Estimated by a model fitted to DFT

| Crystal | Method | Remark | W_sep [J/m²] |
|---|---|---|---|
| MgO(100) covered by Sc2O2S(0001) | ML-predicted r2SCAN+rVV10 | - | 0.9 |
| Ir(111) covered by FePd(001) | ML-predicted r2SCAN+rVV10 | - | 5.5 |
| NiMnSb(100) covered by TiN(100) | ML-predicted r2SCAN+rVV10 | - | 2.9 |
| ErMg(110) covered by Co2MnSn(111) | ML-predicted r2SCAN+rVV10 | - | 3.6 |
| MgF2(110) covered by Cu2ZnSiS4(110) | ML-predicted r2SCAN+rVV10 | - | 0.3 |
| I4/mmm TiAl3(001) on Pm-3n Nb3Te(111) | ML-predicted r2SCAN+rVV10 | - | 3.3 |
| Cmcm Y3Ge4(001) on Fd-3m Si(110) | ML-predicted r2SCAN+rVV10 | this method failed a lab check: work of separation | 1.9 |
| P-4m2 AlGaAs2(001) [zincblende (100)] on I-4 ZnIn2Se4(100) | ML-predicted r2SCAN+rVV10 | - | 0.7 |
| KTaO3(110) covered by Ta(110) | ML-predicted r2SCAN+rVV10 | this method failed a lab check: work of separation | 2 |
| TiSb2(110) covered by NiSb(10-10) | ML-predicted r2SCAN+rVV10 | - | 1.6 |
| BeS(111)B covered by Nb4O5(201) | ML-predicted r2SCAN+rVV10 | this method failed a lab check: work of separation | 1.8 |
| R-3m Tl2O(0001) on P63mc InN(0001)A | ML-predicted r2SCAN+rVV10 | - | 1.2 |